Estimates from a network trained on simulations (not simulated directly):

single-layer PdSe2/Ga(010) / ML-r2SCAN+rVV10 with HSE06 band edges (remark: this method failed a lab check) / n-type Schottky barrier height 0.93 eV
intermetallic GaRhPtAg (space group Pmmm) / ML-r2SCAN / bulk elastic modulus 186 GPa
calcium manganese oxide Ca6Mn5O16 (space group Cmce) / ML-r2SCAN+U / estimated band gap 1.77 eV
sodium gold sulfide NaAuS (space group Ccc2) / ML-DD-r2SCANH with spin-orbit coupling / estimated band gap 3.13 eV
amorphous Ge30As23Te12Se35 / ML-r2SCAN+D3 (remark: a learned potential made the glass) / estimated band gap (tail states excluded) 1.30 eV
tantalum tungsten silicide TaWSi (space group Pnma) / ML-r2SCAN / free-carrier plasma frequency 4.13 eV
indium tungsten gallium oxide InWGaO6 (space group P-31c), (2-1-12)-oriented surface, from the bulk band edges / ML-HSE06 / E_vac − E_VBM 8.79 eV
SrGe/F-terminated diamond(110) Schottky junction / ML-r2SCAN / interfacial energy σ -5.09 J m-2
film of Ag3Ta on HfSiO4 / ML-r2SCAN (remark: a learned potential made the glass) / work of adhesion W_ad for rigid separation 0.40 J m-2
Ba4GaSi3 (space group Pmm2) / ML-r2SCAN / bulk elastic modulus 31.8 GPa
zirconium lead carbide Zr2PbC (space group Pnnm), (010)-oriented surface / ML-r2SCAN+rVV10 / γ_surf 1.51 J m-2
SrSnO3/KTaO3 on Sr0.5Pb0.5ZrO3(001) / an ML model of a dielectric-dependent hybrid with spin–orbit coupling (remark: this method failed a lab check) / conduction band offset E_c(KTaO3) − E_c(SrSnO3) 0.03 eV